Estimates for ideal, clean interfaces

| Formula | Theory | Interface separation energy [J/m^2] |
|---|---|---|
| tetragonal diplatinum silicide (112)/tetragonal dimolybdenum boride (001) stack | ML-r2SCAN+rVV10 | 4.27 |
| tetragonal hafnium oxide (001)/cubic platinum diphosphide (100) stack | ML-r2SCAN+rVV10 | 1.23 |